Machine-learning estimates, not calculations

ML-predicted HSE06 gives B on Ga's site next to Cl on N's site in wurtzite GaN a binding energy associated with B_Ga(0) + Cl_N(0) → B_Ga–Cl_N(0) of 1.26 eV.